Surrogate-model predictions for materials that may not exist (not first-principles results):

ML-r2SCAN+rVV10 with HSE06 band edges run on Ag(100) contact to single-layer BiOI (remark: this method failed a lab check) finished: n-type Schottky barrier height = -0.57 eV
ML-r2SCAN+rVV10 with HSE06 band edges run on P6₃/mmc GaS(0001)/P3₂21 SiO₂(011̄1) heterostructure finished: VBM of the film relative to the substrate = 3.23 eV
ML-r2SCAN+rVV10 run on monoclinic GeS₄Sn₂ [P2₁/m] finished: formation energy = -0.45 eV/atom
ML-r²SCAN run on trigonal Hf₄InN₂Sr₃ [P3m1], (202̄1) slab finished: γ_surf = 0.90 J m-2
ML-r²SCAN run on tetragonal O₈PbSrW₂ [I4̄], (102) slab, from the bulk band edges finished: E_vac − E_VBM = 6.85 eV
ML-r²SCAN run on tetragonal CaMoO₆Sr₂ [I4/m], (101) slab, from the bulk band edges finished: E_vac − E_VBM = 3.81 eV
ML-r2SCAN+rVV10 run on trigonal ordered Cs₀.₅Na₀.₅BCl₄ [P3̄] finished: effective mass of electrons = 0.96 m_0
ML-HSE06 run on amorphous TiO₂/MgO/Al₂O₃-doped SiO₂ (10.3 mol% TiO₂, 5.1 mol% MgO and 2.6 mol% Al₂O₃) (remark: a learned potential made the glass) finished: predicted band gap (tail states included) = 4.70 eV